Estimates, from a fitted model

For each compound: ML-estimated C44 [GPa]; ML-estimated thermal conductivity [W/mK]
Sc₀.₆₅Zr₀.₃₅F₃.₅ = 29.0 4.33
CsPb = 7.2 0.56
Br₅CdHg₃ = 8.6 0.371
Mo₃Sb₅.₅₈Te₁.₄₂ = 74 3.85
magnesium chloride fluoride = 24.0 5.9
YNi2B2O = 88 19.9
F₂ = 1.66 2.33
Co₀.₅₅Ni₁.₄₅Zn₁₁ = 45.7 43.8
GeTi₃ = 59 12.5
Dy2Pd2O7 = 96 4.89
CsKI2 = 3.57 1.06
AgBrCF₄ = 3.92 0.471
Ti₀.₇Ta₀.₃C₀.₉₁ = 202 36.1
Mg₁.₈₅Cd₀.₁₅Si = 44.8 3.72
MoPtTi = 68 13.3
Ca₂.₉₉Mg₀.₀₁Fe₁.₉₈Al₀.₀₂Si₃O₁₂ = 83 7.5
Hf0.35Y0.65O1.909 = 86 4.08
Mn₀.₉₉Mg₀.₀₁CO₃ = 44.0 3.95
Ta0.08Ru0.92 = 177 41.6
MnN₀.₈₂₆₅O₀.₀₄₃₅ = 89 14.9
Ti₂Y = 30.1 10.6
RbSrF3 = 16.3 2.37
Ag₀.₂₅Ni₀.₇₅ = 79 84
Pt₃S = 35.3 11.4